Output of a DFT surrogate for materials that may not exist (not first-principles results)

ML-DFT (r2SCAN) gives a neutral silver monovacancy in Ag4ClF3 (No. 59) (Ag-rich conditions) a formation energy of 0.51 eV. ML-r2SCAN+rVV10 predicts that Sr4Sc2O6Te (I4/mmm) has a hole mass of 0.84 m_e. ML-r2SCAN+rVV10 predicts that amorphous Sb35Sn30Al18Zn17 oxide (remark: a learned potential made the glass) has a density of 5.80 g/cm³. ML-DFT (r2SCAN) predicts that Ca2O(SeO4) (No. 12) has an electron effective mass of 0.74 m_e. ML-r2SCAN+rVV10 with HSE06 band edges predicts that Zn on Cd's site in CdZnTe2 (R3m) (in the growth that favours it most) (remark: further charges may be stable) has a formation energy with Fermi level in mid gap of -0.03 eV. ML-hybrid DFT (HSE06) gives La9Y6Si2Ge3S10 (No. 99) a predicted band gap of 0.00 eV. ML-RPBE predicts that SrGa4O7(001) surface (No. 15) has an adsorption energy of H by RPBE of 0.04 eV. ML-r2SCAN+rVV10 predicts that ReMoS4 (No. 51) (temperature: 300) has a mean lattice thermal conductivity with one isotope of each element at 300 K by the Boltzmann equation in r2SCAN of 63 W/(m K).